Properties predicted by machine learning.

[ML-r²SCAN+rVV10] Li3AgIn4Se4S4 (R3m): E_form = -0.9 eV atom⁻¹
[ML-r²SCAN+U] Mn3Na3NiO8 (P-1, #2): predicted band gap = 1.0 eV
[ML-r²SCAN with HSE06 band edges] CaMoO4 (I41/a), F on O's site, in the growth that favours it most (remark: further charges may be stable): energy of defect formation with the Fermi level at the gap centre = 0.2 eV
[ML-r²SCAN+rVV10] ordered K3Sr0.5Ca0.5PbI7 (Pccm, #49): electron band mass = 0.9 m₀
[ML-r²SCAN+rVV10 with HSE06 band edges] film of cubic La(110) on orthorhombic SrZrO3(001) (remark: this method failed a lab check): n-type barrier height = 0.6 eV
[ML-PBEsol] Al4Mo (Cm, #8): predicted band gap = 0.0 eV
[ML-r²SCAN+rVV10 with HSE06 band edges] cubic CdS(111)A/monoclinic Te2O5(001), coincidence cell 3: VBO (CdS relative to Te2O5) = 1.7 eV
[ML-HSE06 + SOC] HgxCd1−xSe (x = 0.4375)/InxAl1−xAs (x = 0.6875) heterojunction, (110) orientation, at the in-plane lattice constant of GaSb (remark: this method failed a lab check): VBO (Hg0.4375Cd0.5625Se relative to In0.6875Al0.3125As) = -0.4 eV
[ML-r²SCAN with HSE06 band edges] CuO2Y (P63/mmc, #194), tungsten-on-oxygen substitution, in the growth that favours it most (remark: further charges may be stable): energy of defect formation with the Fermi level at the gap centre = 8.3 eV
[ML-r2SCAN] CaIn5O9Ti4 (I4/m, #87): E_form = -2.3 eV atom⁻¹
[ML-r²SCAN with HSE06 band edges] SiInGeSe4 (I-4), As on Se's site, in the growth that favours it most (remark: further charges may be stable): energy of defect formation with the Fermi level at the gap centre = 0.7 eV
[an ML model of the study of a defect (r²SCAN+rVV10, against HSE06's band edges)] Be2CuGaTe4 (I-4, #82), hydrogen interstitial (remark: further charges may be stable): mid-gap defect formation energy in the most favourable chemical-potential limit = 1.9 eV
[ML-PBEsol + SOC] TaTe2 (C2/m, #12): electrical resistivity at 300 K = 97 micro-ohm cm
[ML-r²SCAN with HSE06 band edges] interface between RhSn2 and SiGe(001) (remark: this method failed a lab check): n-type barrier height = 0.8 eV
[ML-r2SCAN] AuPdSi2 (Cmmm, #65): predicted band gap = 0.0 eV
[ML-r2SCAN] Nb2PdSn (P21/m, #11): electrical resistivity at 300 K = 40 micro-ohm cm
[ML-r²SCAN with HSE06 band edges] As2Zn (P21/c, #14), germanium-on-arsenic substitution (remark: further charges may be stable): trap level Et − Ev (0/1−) = 0.1 eV
[ML-r²SCAN with HSE06 band edges] O24P6SrZr4 (R-3, #148), germanium-on-zirconium substitution, in the growth that favours it most (remark: further charges may be stable): energy of defect formation with the Fermi level at the gap centre = 0.6 eV
[ML-HSE06] K2CaF4 (Pnma), (010) surface, from the bulk band edges: VBM depth below vacuum = 8.4 eV
[ML-r2SCAN] Ir3Zr5 (P63/mcm, #193), (21-32)-oriented surface: meta-GGA (r2SCAN) adsorption energy for *H = -1.1 eV
[ML-RPBE] GeSY (R-3m, #166), (0001)-oriented surface: E_ads(O) from RPBE = 1.4 eV
[ML-HSE06 + SOC] In0.625Ga0.375As0.875P0.125/In0.5625Al0.4375P on In0.375Al0.625As(001) (remark: this method failed a lab check): CBO (In0.5625Al0.4375P relative to In0.625Ga0.375As0.875P0.125) = 0.7 eV
[ML-r²SCAN+rVV10] Lu2(SeO3)3 (P63/m): rigidity modulus = 16 GPa
[ML-r²SCAN with HSE06 band edges] Ho2Mn2O7 (P213, #198), antisite manganese on the oxygen sublattice, in the growth that favours it most (remark: further charges may be stable): energy of defect formation with the Fermi level at the gap centre = 3.3 eV
[ML-r²SCAN+rVV10] 1L-SnS2 supported on ZrTe2: unrelaxed W_sep = 0.2 J m-2
[ML-r²SCAN with HSE06 band edges] ordered In0.25Al0.75As (P-43m, #215), aluminum self-interstitial (remark: further charges may be stable): trap level Et − Ev (1+/0) = 2.1 eV
[ML-r²SCAN+rVV10 with HSE06 band edges] film of cubic HfB12(110) on cubic Y2Ti2O7(100) (remark: this method failed a lab check): n-type barrier height = 0.6 eV
[ML-r2SCAN] CaMg5N6O2Ta2 (P4bm, #100): electron band mass = 0.4 m₀
[ML-r²SCAN with HSE06's shift] amorphous Al61B23Zr16 oxide (remark: a learned potential made the glass; this method failed a lab check): predicted band gap energy by the Tauc method = 5.6 eV
[ML-r2SCAN] crystalline TcW on amorphous Al2O3 with 7 O/nm² between them (remark: a learned potential made the glass; this method failed a lab check): EWF = 5.1 eV
[ML-r2SCAN] amorphous SiO2/HfO2 stack with an oxide layer whose cations are 75% cesium and 25% niobium (remark: a learned potential made the glass; this method failed a lab check; the HfO2 is largely crystalline): Vth shift = -1.73 V
[ML-r²SCAN+rVV10] Hf3Sn5Ge6Se2S18 (C2): predicted band gap = 1.3 eV